Calculated results with some random noise added

zincblende BN, Sb interstitial migration, singly negative by approximate DFT (r2SCAN) => E_mig for 3D diffusion 5.05 eV
TiO2 (P42/mnm), Ca migration by the interstitial mechanism, rutile, charge +2 by approximate DFT (r2SCAN) (remark: The test that the top is a first-order saddle didn't settle) => barrier to migration in the [0 0 1] direction 0.98 eV
wurtzite BeO, vacancy-mediated S diffusion on the O sublattice, net charge 0 by approximate DFT (r2SCAN) (remark: At the highest saddle the closed shell isn't the lowest electronic state) => migration energy barrier Em parallel to the (0 0 1) plane 5.37 eV